Estimates, from a fitted model

For each compound: ML-estimated thermal conductivity κ [W/(m K)]; ML-estimated Hill shear modulus [GPa]
MgAlF2: 14.4 47
Mg2Sn0.22Ge0.78: 3.90 43
RbAg5Te3: 0.193 11
ZnBr: 3.25 9
GeLa2Rh3: 16.0 40
CsFeN3O3Sr6: 1.34 29
LiY0.49Lu0.51F4: 4.17 36
NaBiSeO [P4/nmm, No. 129]: 0.95 24
Mo3Hg: 22.8 90
Nd0.98La0.02VO4: 6.8 44
YZrP [F-43m]: 14.6 56
SrBiPbBrO3: 1.05 18
Cs4BeAs2: 0.65 5.9
Zr2Hg3Bi6S16: 0.57 21
Ba3MgAl2AgAs5: 1.11 31
La3Ge2Te6: 0.69 23
Ba0.2Sr0.8SnO3: 3.20 90
CuYPd: 30.7 28
ErF4Rb: 2.17 22
BeSiSb2 [I-42d, No. 122]: 36.3 42
ZnHo1.982Cr0.018O4: 4.66 59
KIn(WS4)2: 1.55 9
ordered ZnSi0.5Sn0.5Sb2: 3.94 28
Cr1.83CuSn0.17S4: 2.02 36